Crystal	Space group	System	Method	Remark	Result
Mg3V4Mo(HAsO4)4(AsO4)4·8H2O	P1	-	ML-PBE0	-	heat of formation -1.5 eV atom⁻¹
monolayer PtTe2 on In(101)	-	-	ML-r2SCAN+rVV10	-	unrelaxed separation energy per unit area 0.6 J m⁻²
amorphous hafnium lanthanum strontium oxynitride (Hf0.65La0.31Sr0.04O1.099N0.471)	-	-	ML-r2SCAN with HSE06's shift	a learned potential made the glass; this method failed a lab check	predicted optical gap E_opt from Tauc extrapolation 3.6 eV
Na8GeSb4	Fd-3m	at 300 K	ML-r2SCAN+rVV10	-	lattice thermal conductivity without isotope scattering 0.9 W/m·K
neodymium zirconium nitride (Nd2Zr3N3)	P21/c	-	ML-DFT-r2SCAN	-	G-modulus 77 GPa
CuNbO3F	P-1	(010) surface	ML-r2SCAN+U	-	valence band maximum below the vacuum level 7.7 eV
amorphous Zr0.53Ti0.31W0.16O2.16	-	-	ML-r2SCAN+rVV10	a learned potential made the glass	mass density (ρ) 5.3 g/cm³
Al0.4375Ga0.5625As0.75P0.25/In0.25Al0.75As on ZnSe(001)	-	-	ML-HSE06 + SOC	this method failed a lab check	CBM of the second layer relative to the first layer -0.1 eV
stack with a mixed oxide of sodium (75%) and magnesium (25%) between amorphous SiO2 and amorphous HfO2	-	-	ML-DFT-r2SCAN	a learned potential made the glass; this method failed a lab check; the HfO2 is largely crystalline	threshold voltage shift ΔVth -1.32 V
amorphous zirconium hafnium oxynitride (Zr0.92Hf0.08O1.66N0.226)	-	-	ML-r2SCAN+rVV10	a learned potential made the glass	energy of formation ΔEf -3.4 eV atom⁻¹
manganese scandium sulfide (Mn2Sc2S5)	P2/m	-	ML-vdW-DF3-opt2	-	heat of formation -1.4 eV atom⁻¹
junction between CaTiO3 and Ca0.5Sr0.5SnO3 grown on SrTiO3(001)	-	-	an ML model of a dielectric-dependent hybrid + SOC	this method failed a lab check	VBM of the first layer relative to the second layer 0.9 eV
AgMg(110) on BeO(10−10) (wurtzite structure)	-	-	ML-r2SCAN+rVV10	this method failed a lab check	work of separation (WoS) 0.6 J m⁻²
SnGeClF3	P21	-	ML-r2SCAN+rVV10	-	predicted band gap 3.9 eV
BaSe (100) (Fm-3m) on W (100) (Im-3m)	-	-	ML-r2SCAN+rVV10	this method failed a lab check	work of interfacial separation 1.5 J m⁻²
potassium protactinium plutonium selenide (K3PaPu2Se6)	C2/m	-	ML-r2SCAN+rVV10	-	predicted band gap 0.0 eV
barium aluminum telluride (BaAl4Te7)	Pc	calculated at 300 K	ML-DFT-r2SCAN	-	lattice thermal conductivity without isotope scattering 0.4 W/m·K
In3PO4	P63	manganese incorporated on the indium sublattice (Mn_{In}), optimal growth conditions for forming the defect	ML-r2SCAN with HSE06 band edges	further charges may be stable	midgap formation energy 1.1 eV
CuRhGa3 intermetallic	Cmcm	-	ML-DFT-r2SCAN	-	heat of formation -0.3 eV atom⁻¹
barium molybdenum technetium oxide (BaMo2TcO9)	P-3m1	(0001)-oriented surface	ML-DFT-r2SCAN	-	surface formation energy 0.4 J m⁻²
potassium niobium molybdenum oxide (KNbMoO6)	P-421m	(101)-oriented surface, from the bulk band edges	ML-DFT-r2SCAN	-	valence band maximum below the vacuum level 7.0 eV
titanium bismuth antimonide (Ti2BiSb)	Pmma	-	ML-r2SCAN+rVV10	-	G-modulus 34 GPa
Mn	P63/mmc	-	ML-vdW-DF-cx	-	predicted band gap 0.0 eV
NdZn (110) (Pm-3m)/Si3N4 (10-10) (P31c) Schottky contact	-	-	ML-r2SCAN+rVV10 with HSE06 band edges	this method failed a lab check; 4f levels left out	Schottky barrier to the conduction band 3.6 eV
two-layer PbBi2Te4	-	-	ML-r2SCAN+rVV10	this method failed a lab check	interlayer separation energy 0.31 J m⁻²
amorphous Nb0.58Hf0.35Pb0.07O2.22	-	-	ML-r2SCAN+rVV10	a learned potential made the glass	elastic modulus 84 GPa
Nb2Se3 contact on O-terminated diamond (111)	-	-	ML-r2SCAN with HSE06 band edges	this method failed a lab check	Schottky barrier to the conduction band 3.3 eV
YTe contact on c-BN (001)	-	-	ML-r2SCAN with HSE06 band edges	this method failed a lab check	Schottky barrier to the conduction band 3.1 eV
amorphous Si0.48La0.3Al0.22O1.74	-	-	an ML model of a learned potential	-	mass density (ρ) 3.7 g/cm³
aluminum sulfide (AlS)	R3m	copper interstitial (Cu_{i})	an ML model of the study of a defect (r2SCAN+rVV10, against HSE06's band edges)	further charges may be stable	formation energy of the defect with the Fermi level at mid-gap, under growth conditions that favour it 1.1 eV
monolayer WS2 on Cd(10-10)	-	-	ML-r2SCAN+rVV10 with HSE06 band edges	this method failed a lab check	Schottky barrier to the conduction band 0.5 eV
P-3m1 HfS2(0001) on F-43m GaAs(110)	-	-	ML-r2SCAN+rVV10 with HSE06 band edges	-	VBM of the film relative to the substrate -1.5 eV